Machine-learning estimates, not calculations

4H-SiC, Sc_{Si}-S_{Si} associate; ML-estimated HSE06; pair binding energy for E_F at the CBM (positive = bound) 0.46 eV
baddeleyite-type HfO2, O_{i}-Ba_{Hf} associate; ML-estimated HSE06; pair binding energy for Ba_{Hf}′′ + O_{i}′′ -> (Ba_{Hf}–O_{i})′′′′ (positive = bound) 0.04 eV